ML-r²SCAN predicts that KVInGaN4 in P3121 has a cohesive energy (E_coh) of 4.34 eV per atom. ML-r2SCAN+rVV10 gives monoclinic PdLaTe3 in P2_1/m, no. 11 a cohesive energy (E_coh) of 4.30 eV per atom. ML-r²SCAN gives tetragonal V3WMo4 in P4/mmm, no. 123 a cohesive energy (E_coh) of 5.68 eV per atom. ML-r²SCAN predicts that rhombohedral Sc4CoPt2Zn in R-3m, no. 166 has a cohesive energy (E_coh) of 5.09 eV per atom. ML-r²SCAN gives monoclinic Sc4CuAl in Cm, no. 8 a cohesive energy (E_coh) of 4.16 eV per atom. ML-r2SCAN+rVV10 gives triclinic C28H22I2Br4O8Ta2 in P-1, no. 2 a cohesive energy (E_coh) of 5.15 eV per atom. ML-r²SCAN gives triclinic NbGe5 in P1, no. 1 a cohesive energy (E_coh) of 4.34 eV per atom. ML-r²SCAN gives hexagonal AlNbO4 (aluminum niobate) in P6_3/mcm, no. 193 a cohesive energy (E_coh) of 6.49 eV per atom. ML-r²SCAN predicts that tetragonal Ga10B3C2 in I-4, no. 82 has a cohesive energy (E_coh) of 4.10 eV per atom. ML-r²SCAN gives tetragonal Ca2OClF in I-4m2, no. 119 a cohesive energy (E_coh) of 5.15 eV per atom. ML-r²SCAN predicts that orthorhombic TiNi2Mo4 in Immm, no. 71 has a cohesive energy (E_coh) of 5.31 eV per atom. ML-r²SCAN gives trigonal Hf9Zr6Ti4Ag6Pt10 in P-3m1, no. 164 a cohesive energy (E_coh) of 6.07 eV per atom. ML-r²SCAN gives monoclinic LiRh2Au2In7 in Cm, no. 8 a cohesive energy (E_coh) of 3.36 eV per atom. ML-r2SCAN+rVV10 gives monoclinic MnSiSe4 in P2/m, no. 10 a cohesive energy (E_coh) of 3.70 eV per atom. ML-r²SCAN predicts that hexagonal Sn2Nb6N9 in P-62m, no. 189 has a cohesive energy (E_coh) of 6.10 eV per atom. ML-r²SCAN predicts that tetragonal Sc2IrAl in P4/mmm, no. 123 has a cohesive energy (E_coh) of 5.49 eV per atom.